Neural-network predictions for materials that may not exist:

Formula	Theory	Remark	Work of separation [J m-2]
CoAl(110) on Si-ended Ti3SiC2(0001) (312 MAX structure)	ML-r²SCAN+rVV10	this method failed a lab check	3.7